Estimated by a model fitted to DFT

Within ML-estimated r²SCAN+rVV10, a film of Ag(111) on MgF$_2$(110) (rutile structure) (remark: this method failed a lab check: a work of adhesion's change between two substrates) is found to have an interface separation energy of 0.49 J m-2.
Within ML-estimated r²SCAN+rVV10, D019 Ti$_3$Al(10$\bar{1}$0) grown on full-Heusler Co$_2$MnGe(100) is found to have a work of separation per unit area of 4.98 J m-2.
Pmmn RuB2(001) on I4/mmm XeF2(101) was studied in ML-estimated r²SCAN+rVV10 (remark: this method failed a lab check: work of separation), where its work of separation per unit area equals 2.55 J m-2.
FeSi-type PdGa(100) grown on cubic La(110) was studied in ML-estimated r²SCAN+rVV10, where its work of separation per unit area equals 2.63 J m-2.
orthorhombic Ru$_5$Si$_3$(110) grown on cubic KMgF$_3$(110) was studied in ML-estimated r²SCAN+rVV10 (remark: this method failed a lab check: work of separation), where its work of separation per unit area equals 0.76 J m-2.
Within ML-estimated r²SCAN+rVV10, Fm-3m ZrC(100) on I4/mmm NbGa3(101) is found to have a work of separation per unit area of 2.27 J m-2.
Within ML-estimated r²SCAN+rVV10, R3m NiS(11-20) on Fm-3m YB12(110) is found to have a work of separation per unit area of 2.43 J m-2.
Within ML-estimated r²SCAN+rVV10, a film of Be(0001) on MgCO$_3$(10$\bar{1}$4) (calcite structure) (remark: this method failed a lab check: a work of adhesion's change between two substrates) is found to have an interface separation energy of 0.38 J m-2.
a film of Al(111) on Ti-terminated Ti$_2$AlN(0001) (211 MAX structure) was studied in ML-estimated r²SCAN+rVV10 (remark: this method has passed no lab check, and failed one on pairs that react), where its interface separation energy equals 3.99 J m-2.
CsCl-type HoRh(110) grown on orthorhombic Sr$_2$Ta$_2$O$_7$(010) was studied in ML-estimated r²SCAN+rVV10 (remark: this method failed a lab check: work of separation), where its work of separation per unit area equals 1.3 J m-2.
Within ML-estimated r²SCAN+rVV10, P4/nmm Ta2Se(001) on P6/mmm ScB2(11-20) is found to have a work of separation per unit area of 0.92 J m-2.
orthorhombic PdGe(111) grown on cubic CoSi$_2$(111) was studied in ML-estimated r²SCAN+rVV10, where its work of separation per unit area equals 2.35 J m-2.
Within ML-estimated r²SCAN+rVV10, cubic Sc$_3$InN(110) grown on cubic Cu$_3$Au(110) is found to have a work of separation per unit area of 2.93 J m-2.
Within ML-estimated r²SCAN+rVV10, rhombohedral Ni$_3$S$_2$(21$\bar{3}$1) grown on fcc Cu(111) is found to have a work of separation per unit area of 1.8 J m-2.
orthorhombic Ca$_3$GeO(121) grown on tetragonal AlGaAs$_2$(100) [zincblende (110)] was studied in ML-estimated r²SCAN+rVV10, where its work of separation per unit area equals 1.26 J m-2.
monoclinic Ta$_2$O$_5$(100) grown on hexagonal WS$_2$(0001) was studied in ML-estimated r²SCAN+rVV10, where its work of separation per unit area equals 0.4 J m-2.
Within ML-estimated r²SCAN+rVV10, cubic TaN(100) grown on orthorhombic TiGe$_2$(111) is found to have a work of separation per unit area of 2.1 J m-2.
Within ML-estimated r²SCAN+rVV10, cubic TbHg(100) grown on orthorhombic BaZnF$_4$(110) (remark: this method failed a lab check: work of separation) is found to have a work of separation per unit area of 1.9 J m-2.
CuAu(101) on GeO2(0001) (quartz structure) was studied in ML-estimated r²SCAN+rVV10 (remark: this method failed a lab check: a work of adhesion's change between two substrates), where its interface separation energy equals 0.54 J m-2.
Within ML-estimated r²SCAN+rVV10, Pm-3m HoTl(100) on I4/m Nb5Te4(110) is found to have a work of separation per unit area of 1.84 J m-2.
Within ML-estimated r²SCAN+rVV10, cubic ZrRh$_3$(100) grown on cubic TiIr$_3$(111) is found to have a work of separation per unit area of 4.81 J m-2.
Within ML-estimated r²SCAN+rVV10, a film of K(110) on OsO$_2$(110) (rutile structure) (remark: this method has passed no lab check, and failed one on pairs that react) is found to have an interface separation energy of 1.42 J m-2.
Within ML-estimated r²SCAN+rVV10, body-centered cubic Mo(100) grown on cubic BP(100) (remark: this method failed a lab check: work of separation) is found to have a work of separation per unit area of 5 J m-2.
tetragonal CoSn$_2$(100) grown on hexagonal GaN(10$\bar{1}$0) was studied in ML-estimated r²SCAN+rVV10 (remark: this method failed a lab check: work of separation), where its work of separation per unit area equals 1.23 J m-2.